Estimates for ideal, clean interfaces

Cmcm Nb2B3(111) grown on Fm-3m TaN(100)
functional: ML-r2SCAN+rVV10
W_sep: 3.31 J m⁻²

P6/mmm MgB2(10-11) on Pnnm PtGe2(101)
functional: ML-r2SCAN+rVV10
W_sep: 2.36 J m⁻²